Q: What does ML-HSE06 give for B12H12K2 in #202?
A: The predicted band gap is 6.91 eV.

Q: What does ML-HSE06+D3 give for FH5In3O8Tl in #31?
A: The predicted band gap is 2.76 eV.

Q: What does ML-HSE06 give for AcAs in #65?
A: The predicted band gap is 0.04 eV.

Q: What does ML-HSE06 give for Cl3ITl in #59?
A: The predicted band gap is 1.69 eV.

Task: estimate the ML-HSE06 result for As3PaSr2 in #12.
Answer: predicted band gap 1.43 eV

Q: What does ML-HSE06 give for S2Te in #14?
A: The predicted band gap is 1.95 eV.

Q: What does ML-HSE06 give for SSe35W18 in #156?
A: The predicted band gap is 1.29 eV.

Task: estimate the ML-HSE06 result for Cl3Cs2FPt in #38.
Answer: predicted band gap 3.56 eV

Task: estimate the ML-HSE06 result for As4Ca2NiPd3 in #115.
Answer: predicted band gap 0.00 eV

Task: estimate the ML-HSE06 result for Ba3F3O4P in #1.
Answer: predicted band gap 6.70 eV

Q: What does ML-HSE06 give for Cs2CaInSiP in P4mm?
A: The predicted band gap is 0.61 eV.

Q: What does ML-HSE06 give for Cl2I4NpRb2 in #12?
A: The predicted band gap is 2.33 eV.

Task: estimate the ML-HSE06 result for La4V5Si4O22 in Pn-3.
Answer: predicted band gap 1.05 eV

Q: What does ML-HSE06 give for Cs5FrI6 in #12?
A: The predicted band gap is 4.89 eV.

Q: What does ML-HSE06 give for FeMo3S8 in #156?
A: The predicted band gap is 0.51 eV.

Task: estimate the ML-HSE06 result for Si13H10BrSbO2 in P-1.
Answer: predicted band gap 2.52 eV

Q: What does ML-HSE06 give for Cr3O15W2 in #82?
A: The predicted band gap is 3.13 eV.

Task: estimate the ML model of an optimally tuned hybrid with spin-orbit coupling result for Cd2Ce3I27TeZr3 in #2.
Answer: predicted band gap 2.06 eV

Task: estimate the ML-DD-r2SCANH with spin-orbit coupling result for H26C25N22O7 in #2.
Answer: predicted band gap 4.99 eV

Task: estimate the ML-HSE06 result for Ag16Mg15CdF48 in I4/mmm.
Answer: predicted band gap 3.72 eV

Task: estimate the ML-HSE06 result for BiSSbTe2 in #12.
Answer: predicted band gap 0.79 eV

Q: What does ML-HSE06 give for Ca2Be(SO4)F4 in Amm2?
A: The predicted band gap is 8.21 eV.

Q: What does ML-HSE06 give for Nb2MoTe4Se2 in R3m?
A: The predicted band gap is 0.00 eV.

Q: What does ML-HSE06 give for Ac5Br9N2 in #2?
A: The predicted band gap is 3.93 eV.